At the ML-r2SCAN level, a neutral missing N atom in Nb₁₀CuN₁₂ in #162 shows a change in net magnetic moment per vacancy of 0.00 μ_B.

According to ML-r2SCAN+rVV10, a neutral missing Te atom in Mg₄CdTe₅ in #82 has a change in net magnetic moment per vacancy of 0.00 μ_B.

At the ML-r2SCAN level, a neutral missing O atom in Ba₂SbO₂Se₂ in #139 shows a change in net magnetic moment per vacancy of 0.00 μ_B.

At the ML-r2SCAN level, a neutral Mg vacancy in YMg11Rh in C2/m shows a change in net magnetic moment per vacancy of 0.00 μ_B.

At the ML-r2SCAN level, a neutral missing S atom in SnCu₁₀SeS₆ in #12 shows a change in net magnetic moment per vacancy of 0.00 μ_B.

According to ML-r2SCAN, a neutral missing Zr atom in Zr₂GeSi in #11 has a change in net magnetic moment per vacancy of 0.00 μ_B.

At the ML-r2SCAN+rVV10 level, a neutral Br vacancy in Pb4I3Br5 in P3m1 shows a change in net magnetic moment per vacancy of 0.99 μ_B.

At the ML-r2SCAN+rVV10 level, a neutral missing Se atom in In₂Sr₆Se₉ in #87 shows a change in net magnetic moment per vacancy of 0.00 μ_B.